Surrogate-model predictions

{"formula": "β-Ga2O3", "case": "nearest-neighbour configuration of substitutional La on the Ga site and substitutional Na on the Ga site", "xc": "ML-HSE06", "remark": "shallow levels aren't counted", "0/-1 level relative to the VBM [eV]": 1.37}
{"formula": "anatase TiO2", "case": "V_O defect with the Sc-on-Ti substitution as its nearest neighbour", "xc": "ML-HSE06", "remark": "shallow levels aren't counted", "ε(+2/+1) referenced to the valence band edge [eV]": 0.66}
{"formula": "c-BN", "case": "Ti_B substitutional defect as a nearest neighbour of Mg on the B sublattice", "xc": "surrogate HSE06", "binding energy (positive if they attract) (Fermi level at mid-gap) [eV]": 0.99}
{"formula": "2H-AlN", "case": "substitutional Hf on the Al sublattice next to a Co atom at an interstitial site", "xc": "ML-HSE06", "binding energy of the +1 complex [eV]": 0.62}
{"formula": "wurtzite ZnO", "case": "Ni interstitial with one Ti atom in place of a host Zn atom as its nearest neighbour", "xc": "ML-estimated HSE06", "charge-conserving binding energy for Ti_Zn(+2) + Ni_i(+1) → Ti_Zn–Ni_i(+3) [eV]": -1.14}
{"formula": "rutile SnO2", "case": "first-neighbour pair formed by the Cd-on-Sn substitution and Fe at a site normally held by Sn", "xc": "surrogate HSE06", "binding energy (positive if they attract) (Cd_Sn(-1) + Fe_Sn(+1) → Cd_Sn–Fe_Sn(0)) [eV]": 1.25}
{"formula": "diamond", "case": "As substituting for C next to I at a C site", "xc": "surrogate HSE06", "binding energy (positive if they attract) (As_C(+1) + I_C(+3) → As_C–I_C(+4)) [eV]": -4}
{"formula": "θ-Al2O3", "case": "single Sr atom replacing Al in the first coordination shell of As on the O sublattice", "xc": "ML-estimated HSE06", "binding energy (Fermi level at the conduction band's bottom) [eV]": -0.46}